| Formula | Theory | Remark | Work of adhesion Wad (at most 2γ_metal) [J/m^2] |
|---|---|---|---|
| K(110) on Sn-ended SrSnO3(010) (orthorhombic perovskite structure) | ML-r2SCAN+rVV10 | this method failed a lab check | 0.306 |